Machine-learning estimates, not calculations

bulk 2H-MoS2, interstitially diffusing Cl with charge +1 by ML-predicted HSE06 => long-range migration barrier 0.78 eV
YOF [R-3m], Y-site P with an adjacent Y vacancy [-1], rhombohedral by ML-predicted r2SCAN => migration barrier 3.25 eV